ML-r²SCAN+rVV10 predicts that a (001) slab of Co$_{2}$SeS$_{3}$ (Pm) has a surface formation energy of 0.8 J m-2.
ML-r²SCAN+rVV10 gives a (010) slab of TlBS$_{3}$ (P2$_{1}$/c) a surface formation energy of 0.2 J m-2.
ML-r²SCAN+rVV10 gives a (121) slab of BaV$_{2}$O$_{6}$ (barium metavanadate) (Pnma) a surface formation energy of 0.7 J m-2.
ML-r2SCAN predicts that a (310) slab of LiHf$_{4}$Te$_{8}$ (C2/m) has a surface formation energy of 0.3 J m-2.
ML-r2SCAN gives a (10$\bar{1}$3) slab of YIn$_{4}$N$_{5}$ (P3m1) a surface formation energy of 1.5 J m-2.
ML-r2SCAN gives a (001) slab of Ta$_{3}$InC$_{2}$S$_{2}$ (P42$_{1}$2) a surface formation energy of 0.2 J m-2.
ML-LDA gives the (101) surface of Ga2Al (Pnma) a surface formation energy of 0.8 J m-2.
ML-r²SCAN+D4 gives a (011) slab of OF (oxygen monofluoride) (Pnma) a surface formation energy of 0.1 J m-2.
ML-r²SCAN+rVV10 predicts that the (20-1) surface of Mg3Sb2As4 (Cm) has a surface formation energy of 0.6 J m-2.
ML-r²SCAN+rVV10 predicts that a (010) slab of NH$_{4}$ZnF$_{3}$ (Fdd2) has a surface formation energy of 0.5 J m-2.
ML-r²SCAN+rVV10 gives a (10$\bar{1}$4) slab of Cd$_{3}$ClF$_{5}$ (R$\bar{3}$m) a surface formation energy of 0.5 J m-2.
ML-r2SCAN gives a (301) slab of SiO$_{2}$S (I4/mmm) a surface formation energy of 0.3 J m-2.
ML-r2SCAN predicts that a (121) slab of Sr$_{2}$FeWO$_{6}$ (strontium iron tungstate) (I4/m) has a surface formation energy of 1.0 J m-2.
ML-PBEsol predicts that the (310) surface of Ce3NiS6 (Cmc21) has a surface formation energy of 0.6 J m-2.
ML-r2SCAN predicts that a (0001) slab of Os$_{2}$Li (R$\bar{3}$m) has a surface formation energy of 1.0 J m-2.
ML-r²SCAN+rVV10 gives a (112) slab of PAsS$_{3}$ (Pnma) a surface formation energy of 0.2 J m-2.